| Crystal | Method | n-type Schottky barrier [eV] |
|---|---|---|
| Al(111)/ZnWO₄(010) stack | ML-r2SCAN+rVV10 with HSE06 band edges | 0.28 |
| Ag(111)/SnO₂(101) stack | ML-r2SCAN+rVV10 with HSE06 band edges | -0.10 |
| TiN(001) on BaF2(110) (fluorite structure) | ML-r2SCAN+rVV10 with HSE06 band edges | 1.92 |
| Ru(0001)/TeO₂(100) stack | ML-r2SCAN+rVV10 with HSE06 band edges | 2.05 |
| Ni(111)/YTaO₄(−111) stack | ML-r2SCAN+rVV10 with HSE06 band edges | 1.94 |
| Ru(0001)/SrO(001) stack | ML-r2SCAN+rVV10 with HSE06 band edges | 2.47 |
| Sb(0001)/PbWO₄(101) stack | ML-r2SCAN+rVV10 with HSE06 band edges | 2.35 |
| CuPd(110) on Li2O(111) (antifluorite structure) | ML-r2SCAN+rVV10 with HSE06 band edges | 4.92 |
| K(110)/brookite-structured TiO₂(110) stack | ML-r2SCAN+rVV10 with HSE06 band edges | 0.23 |
| Pt(001)/LiYF₄(112) stack | ML-r2SCAN+rVV10 with HSE06 band edges | 5.13 |
| TiN(001)/Li-terminated LiAlO₂(101) stack | ML-r2SCAN+rVV10 with HSE06 band edges | 1.27 |
| Mo(110)/BaO-terminated BaZrO₃(001) stack | ML-r2SCAN+rVV10 with HSE06 band edges | 1.01 |